compound, space group, system, method, remark, result
W, Pm-3n, dilute Co solute, ML-r2SCAN, -, dissolution energy from the elemental solute 0.76 eV
ML ZrSe₃ in contact with Sb(0001), -, -, ML-r2SCAN+rVV10 with HSE06 band edges, this method failed a lab check, Ec − EF at the interface 0.40 eV
La₄Hf₈Cu₃Si₁₂, #12, (1 1 1̄) surface, ML-r2SCAN+rVV10, -, surface energy 1.78 J/m2
Pt(001) on Ta-ended TaN(0001) (ε-TaN structure), -, -, ML-r2SCAN+rVV10, this method failed a lab check, separation work 6.50 J/m2
"InAsP (P content 6.25%)/InGaP (In content 93.75%) heterostructure, pseudomorphic on In₀.₆₂₅Al₀.₃₇₅As(001)", -, -, ML-HSE06 + SOC, this method failed a lab check, conduction band step from InAs₀.₉₃₇₅P₀.₀₆₂₅ to In₀.₉₃₇₅Ga₀.₀₆₂₅P 0.44 eV
Pt2Ag2Zn, P21/c, -, ML-r2SCAN, -, predicted bandgap 0.00 eV
La₄Al₂O₉, #14, lanthanum-site gold, ML-HSE06, further charges may be stable, (+1/0) level relative to the valence band maximum 1.24 eV
Y₄Si₃, #220, -, ML-LDA, -, predicted bandgap 0.00 eV
Au3Al8, Cmmm, (130) surface, ML-r2SCAN, -, workfunction 4.35 eV
Fr₂LiPuBr₆, #36, -, ML-r2SCAN+U+rVV10, -, predicted bandgap 1.87 eV
In₆TeO₁₂, #148, oxygen-site chlorine, ML-r2SCAN with HSE06 band edges, further charges may be stable, (+1/0) level relative to the valence band maximum 2.88 eV
GdSi₂/GaN(0001̄) Schottky junction, -, -, ML-r2SCAN, -, interfacial energy 0.23 J/m2
"(Ga,Be)Ox-inserted amorphous SiO₂/HfO₂ (inserted cations: 75% Ga, 25% Be)", -, -, ML-r2SCAN, a learned potential made the glass; this method failed a lab check; the HfO2 is largely crystalline, gate threshold voltage shift 0.131 V
LaAsO₃, #62, (0 0 1) surface, an ML model of the study of adsorption in HSE06+D4 (starting from r2SCAN's structures), -, ΔE_ads(NH₃) at the HSE06-D4 level -0.71 eV
Cs₂HgSnS₄, #12, -, ML-r2SCAN+rVV10, -, rigidity modulus 8.1 GPa
AgPd₇Al₂, #139, (1 0 5) surface, ML-r2SCAN, -, workfunction 4.72 eV
LiZnGa₃As₄, #111, "antisite zinc on the lithium sublattice, in the growth that favours it most", ML-r2SCAN with HSE06 band edges, further charges may be stable, ΔHf (EF = E_VBM + Eg/2) 0.11 eV
C₁₄H₈N₆O₂, #46, -, ML-r2SCAN+rVV10, -, average electron effective mass 5.3 mₑ
ML MoSSe (Se side down) in contact with Sb(011̄2), -, -, ML-r2SCAN+rVV10 with HSE06 band edges, this method failed a lab check, Ec − EF at the interface 0.71 eV
Cs₃K₂I₅, #1, (0 0 1) surface, ML-r2SCAN, -, surface energy 0.11 J/m2
In0.5625Ga0.4375P0.375Sb0.625/In0.4375Al0.1875Ga0.375As on InAs(001), -, -, ML-HSE06 + SOC, this method failed a lab check, valence band step from In₀.₄₃₇₅Al₀.₁₈₇₅Ga₀.₃₇₅As to In₀.₅₆₂₅Ga₀.₄₃₇₅P₀.₃₇₅Sb₀.₆₂₅ 0.29 eV
"β-Al₀.₂₅In₀.₅Ga₁.₂₅O₃/β-AlGaO₃ heterostructure, pseudomorphic on β-Al₀.₂₅Ga₁.₇₅O₃(2̄01)", -, -, an ML model of a dielectric-dependent hybrid + SOC, this method failed a lab check, valence band step from β-AlGaO₃ to β-Al₀.₂₅In₀.₅Ga₁.₂₅O₃ 0.57 eV
Zn₆Ag₃Pt₃Au₂, #38, -, ML-r2SCAN, -, plasma energy ħω_p 6.35 eV
AlReO₅, #166, -, ML-r2SCAN, -, predicted bandgap 3.51 eV
ErSi/3C-SiC(001) Schottky junction, -, -, ML-r2SCAN with HSE06 band edges, this method failed a lab check; 4f levels left out, Ec − EF at the interface 0.50 eV
BaLaScZrO6, C2/m, -, ML-r2SCAN+rVV10, without LO-TO splitting, ω_max(Γ) 759 cm-1
ZnCN₂, #33, vacant nitrogen site, ML-r2SCAN with HSE06 band edges, further charges may be stable, (0/-1) level relative to the valence band maximum 3.41 eV
Na₂GaAlSe₄, #82, "gallium-site silicon, in the growth that favours it most", ML-r2SCAN+rVV10 with HSE06 band edges, further charges may be stable, ΔHf (EF = E_VBM + Eg/2) 0.51 eV
Zn0.5625Mg0.4375S0.375Te0.625/AlAs0.1875Sb0.8125 on InP(001), -, -, ML-HSE06 + SOC, this method failed a lab check, conduction band step from Zn₀.₅₆₂₅Mg₀.₄₃₇₅S₀.₃₇₅Te₀.₆₂₅ to AlAs₀.₁₈₇₅Sb₀.₈₁₂₅ 0.02 eV
non-crystalline B₀.₅₆Si₀.₂₆N₀.₁₈ (ρ = 2.322 g/cm³), -, -, ML-r2SCAN+rVV10, a learned potential made the glass, E 184 GPa
MgHgSe2, Pna21, "F on Se's site, in the growth that favours it most", ML-r2SCAN+rVV10 with HSE06 band edges, further charges may be stable, ΔHf (EF = E_VBM + Eg/2) 1.14 eV
C11H11ClAs2O2S, P-1, -, ML-r2SCAN+rVV10, -, average electron effective mass 4.7 mₑ